Machine-learning estimates, not calculations

Q: What does surrogate HSE06 give for Mo on Hf's site next to W on Hf's site in monoclinic HfO2 in P21/c?
A: The association energy (positive if bound) for neutral pair from neutral constituents is 0.05 eV.

Task: estimate the ML-predicted HSE06 result for Se on O's site next to Zr on In's site in InGaZnO4 in P2/m (an ordered alloy).
Answer: association energy (positive if bound) for Fermi energy at the valence band edge -1 eV

Task: estimate the ML-estimated HSE06 result for Ca on Si's site next to interstitial Na in α-quartz SiO2 in P3221.
Answer: association energy (positive if bound) for neutral pair from neutral constituents 6.92 eV

Task: estimate the surrogate HSE06 result for a defect pair of a Fe interstitial defect and a P atom occupying a N lattice site in BN in F-43m, no. 216.
Answer: association energy (positive if bound) for P_N (q = 0) + Fe_i (q = +2) -> (P_N–Fe_i) (q = +2) 0.7 eV

Task: estimate the surrogate HSE06 result for a defect pair of a substitutional Be dopant and a substitutional Au dopant in C in Fd-3m, no. 227.
Answer: association energy (positive if bound) for Au_C (q = 0) + Be_C (q = -1) -> (Au_C–Be_C) (q = -1) 4.49 eV

Task: estimate the ML-predicted HSE06 result for a defect pair of a vanadium interstitial defect and a C atom occupying an O lattice site in α-Al2O3.
Answer: association energy (positive if bound) for Fermi energy at the conduction band edge 0.46 eV

Task: estimate the ML-predicted HSE06 result for Mo on Ga's site next to Ta on Ga's site in zinc-blende GaAs in F-43m.
Answer: association energy (positive if bound) for Mo_Ga (q = 0) + Ta_Ga (q = +1) -> (Mo_Ga–Ta_Ga) (q = +1) 0.41 eV

Q: What does ML-HSE06 give for N on O's site next to Se on O's site in HfSiO4 in I41/amd?
A: The association energy (positive if bound) for Fermi energy at mid-gap is 0.09 eV.

Task: estimate the surrogate HSE06 result for a defect pair of a Mn interstitial defect and a Sc atom occupying a Ga lattice site in beta-Ga2O3 in C2/m, no. 12.
Answer: association energy (positive if bound) for Sc_Ga (q = 0) + Mn_i (q = 0) -> (Sc_Ga–Mn_i) (q = 0) 0.13 eV

Task: estimate the ML-estimated HSE06 result for a defect pair of a S atom occupying an O lattice site and a Nb atom occupying a Zr lattice site in baddeleyite (O2Zr).
Answer: association energy (positive if bound) for Nb_Zr (q = +1) + S_O (q = 0) -> (Nb_Zr–S_O) (q = +1) 0.21 eV

Task: estimate the ML-predicted HSE06 result for a defect pair of a Se atom occupying a Si lattice site and an Al atom occupying a C lattice site in 4H-CSi in P63mc, no. 186.
Answer: association energy (positive if bound) for Al_C (q = -1) + Se_Si (q = +1) -> (Al_C–Se_Si) (q = 0) 1.71 eV

Q: What does ML-predicted HSE06 give for a defect pair of a Na interstitial defect and a Mg atom occupying a Zn lattice site in OZn?
A: The association energy (positive if bound) for neutral pair from neutral constituents is 0 eV.

Task: estimate the ML-predicted HSE06 result for a defect pair of a P atom occupying a N lattice site and a Ba atom occupying a Ga lattice site in GaN.
Answer: association energy (positive if bound) for Ba_Ga (q = 0) + P_N (q = 0) -> (Ba_Ga–P_N) (q = 0) 0.2 eV

Task: estimate the ML-predicted HSE06 result for Se on Si's site next to interstitial H in diamond cubic Si in Fd-3m.
Answer: association energy (positive if bound) for Fermi energy at mid-gap 1.44 eV

Q: What does ML-estimated HSE06 give for a defect pair of a vanadium interstitial defect and a Mo atom occupying a Ti lattice site in anatase O2Ti in I41/amd, no. 141?
A: The association energy (positive if bound) for neutral pair from neutral constituents is 0.37 eV.

Task: estimate the estimated HSE06 result for a defect pair of a Cr interstitial defect and a Br atom occupying an O lattice site in HfO4Zr in Pc, no. 7 (ordered alloy).
Answer: association energy (positive if bound) for neutral pair from neutral constituents 0.84 eV